C2/m NbSb2(20-1) on P-4m2 AlGaAs2(100) [zincblende (110)]
functional: ML-r²SCAN+rVV10 with HSE06 band edges
remark: this method failed a lab check
electron barrier: 1.0 eV

fcc Ac (100)/rhombohedral NaTmS2 (0001) stack
functional: ML-r²SCAN+rVV10 with HSE06 band edges
remark: this method failed a lab check; 4f levels left out
electron barrier: 0.2 eV

α-Pt2Si (112)/tetragonal CdZnTe2 (001) [zincblende (100)] stack
functional: ML-r²SCAN+rVV10 with HSE06 band edges
remark: this method failed a lab check
electron barrier: 0.9 eV

hexagonal Be (0001)/zircon-type YVO4 (100) stack
functional: ML-r²SCAN+rVV10 with HSE06 band edges
remark: this method failed a lab check
electron barrier: 0.4 eV

fcc Ag (111)/rhombohedral PrAlO3 (0001) stack
functional: ML-r²SCAN+rVV10 with HSE06 band edges
remark: this method failed a lab check; 4f levels left out
electron barrier: 1.4 eV

Fm-3m GdSb(100) on Fm-3m HgF2(110)
functional: ML-r²SCAN+rVV10 with HSE06 band edges
remark: this method failed a lab check; 4f levels left out
electron barrier: -0.2 eV

Fm-3m Pt(110) on Cmc21 ZrGeTe4(010)
functional: ML-r²SCAN+rVV10 with HSE06 band edges
remark: this method failed a lab check
electron barrier: 0.4 eV

orthorhombic ZrPtGe (100)/cubic PbSe (100) stack
functional: ML-r²SCAN+rVV10 with HSE06 band edges
remark: this method failed a lab check
electron barrier: -0.2 eV

orthorhombic Ru2Si (010)/monoclinic ZnSiO3 (110) stack
functional: ML-r²SCAN+rVV10 with HSE06 band edges
remark: this method failed a lab check
electron barrier: 2.0 eV

orthorhombic V3B4 (001)/rhombohedral NaBiO3 (0001) stack
functional: ML-r²SCAN+rVV10 with HSE06 band edges
remark: this method failed a lab check
electron barrier: -0.8 eV

rutile IrO2 (100)/cubic Xe (111) stack
functional: ML-r²SCAN+rVV10 with HSE06 band edges
remark: this method failed a lab check
electron barrier: 4.6 eV

Pm-3m TmTl(110) on Fm-3m LiBr(110), fit 2
functional: ML-r²SCAN+rVV10 with HSE06 band edges
remark: this method failed a lab check; 4f levels left out
electron barrier: 1.9 eV

hexagonal SrPd5 (10-10)/hexagonal AgCoO2 (0001) stack
functional: ML-r²SCAN+rVV10 with HSE06 band edges
remark: this method failed a lab check
electron barrier: 1.4 eV

Fm-3m YB12(110) on R-3m CuInO2(01-12)
functional: ML-r²SCAN+rVV10 with HSE06 band edges
remark: this method failed a lab check
electron barrier: 0.3 eV

cubic YMg (110)/monoclinic AsS2 (100) stack
functional: ML-r²SCAN+rVV10 with HSE06 band edges
remark: this method failed a lab check
electron barrier: 0.9 eV

cubic TiW (100) [bcc (100)]/hexagonal CdS (0001)A stack
functional: ML-r²SCAN+rVV10 with HSE06 band edges
remark: this method failed a lab check
electron barrier: 0.1 eV

I4/mmm Mn2Au(001) on R-3c Al2O3(11-23)
functional: ML-r²SCAN+rVV10 with HSE06 band edges
remark: this method failed a lab check
electron barrier: 3.8 eV

trigonal PtSe2 (0001)/tetragonal BaHI (001) stack
functional: ML-r²SCAN+rVV10 with HSE06 band edges
remark: this method failed a lab check
electron barrier: 2.4 eV

orthorhombic PdSi (101)/tetragonal HgCdTe2 (100) [zincblende (110)] stack
functional: ML-r²SCAN+rVV10 with HSE06 band edges
remark: this method failed a lab check
electron barrier: -0.2 eV

body-centered tetragonal In (110)/CaFe2O4-type SrIn2O4 (100) stack
functional: ML-r²SCAN+rVV10 with HSE06 band edges
remark: this method failed a lab check
electron barrier: 0.3 eV

bcc Nb (110)/cubic RbCl (100) stack
functional: ML-r²SCAN+rVV10 with HSE06 band edges
remark: this method failed a lab check
electron barrier: 1.2 eV

β′-NbRu (111)/rhombohedral Sb2TeSe2 (0001) stack
functional: ML-r²SCAN+rVV10 with HSE06 band edges
remark: this method failed a lab check
electron barrier: 0.0 eV

TaN (11-20) [P-62m]/tetragonal Ba2ZrO4 (001) stack
functional: ML-r²SCAN+rVV10 with HSE06 band edges
remark: this method failed a lab check
electron barrier: 3.7 eV

hexagonal Mg (10-10)/cubic C (100) stack, lattice match 2
functional: ML-r²SCAN+rVV10 with HSE06 band edges
remark: this method failed a lab check
electron barrier: 4.3 eV

Fm-3m Ag(100) on Cmcm Sr2Ta2O7(010)
functional: ML-r²SCAN+rVV10 with HSE06 band edges
remark: this method failed a lab check
electron barrier: 0.4 eV

I4/mcm CuAl2(110) on C2/m Zn2V2O7(110)
functional: ML-r²SCAN+rVV10 with HSE06 band edges
remark: this method failed a lab check
electron barrier: 0.3 eV

fluorite-type PtIn2 (111)/cubic InP (110) stack
functional: ML-r²SCAN+rVV10 with HSE06 band edges
remark: this method failed a lab check
electron barrier: 0.5 eV

P63/mmc C(0001) on I41/amd In2S3(001)
functional: ML-r²SCAN+rVV10 with HSE06 band edges
remark: this method failed a lab check
electron barrier: 0.1 eV

cubic LaS (100)/tetragonal Ca4As2O (001) stack
functional: ML-r²SCAN+rVV10 with HSE06 band edges
remark: this method failed a lab check
electron barrier: 0.1 eV

Pu2C3-type Y2C3 (110)/tetragonal AlInAs2 (100) [zincblende (110)] stack
functional: ML-r²SCAN+rVV10 with HSE06 band edges
remark: this method failed a lab check
electron barrier: 0.4 eV

cubic ZrIr3 (110)/antifluorite Li2O (111) stack
functional: ML-r²SCAN+rVV10 with HSE06 band edges
remark: this method failed a lab check
electron barrier: 3.4 eV

P63/mmc Ta2AlC(0001) on P-4m2 Si3Ge(112) [diamond structure (110)]
functional: ML-r²SCAN+rVV10 with HSE06 band edges
remark: this method failed a lab check
electron barrier: 0.3 eV